# Estimates from a network trained on simulations for materials that may not exist (not calculations)

formula & space group & method & intrinsic resistivity at 300 K [uOhm cm] \\
\hline
Ca$_{2}$Cu$_{9}$Au & P$\bar{6}$m2, No. 187 & ML-DFT-r2SCAN & 7.1 \\
YCuAs$_{2}$ & P4/nmm, No. 129 & ML-DFT-PBEsol & 19.1 \\
LuSiGeAu & Cmcm & ML-DFT-r2SCAN & 33.0 \\
Y$_{2}$PdCu$_{3}$Al$_{4}$ & P$\bar{4}$m2, No. 115 & ML-DFT-r2SCAN & 17.0 \\
Sc$_{4}$SeS$_{4}$ & C222$_{1}$, No. 20 & ML-DFT-r2SCAN & 39.4 \\
Ti8Sn2C3N3 & P-3m1 & ML-DFT-r2SCAN & 35.0 \\
NaAuNi$_{2}$Al$_{4}$ & P4$_{2}$/m, No. 84 & ML-DFT-r2SCAN & 13.2 \\
ZrB & Cmcm, No. 63 & ML-DFT-r2SCAN & 18.3 \\
LaSnSi$_{2}$ & I4$_{1}$/amd, No. 141 & ML-DFT-r2SCAN & 33.4 \\
Ni$_{24}$Ir$_{2}$Ru$_{3}$ & I4/m, No. 87 & ML-DFT-PBEsol & 17.0 \\
ZrTa$_{2}$Al$_{9}$Ga$_{2}$ & Pm$\bar{3}$m, No. 221 & ML-DFT-PBEsol & 17.5 \\
Co$_{4}$Ir$_{5}$ & I4/mmm, No. 139 & ML-DFT-r2SCAN & 27.2 \\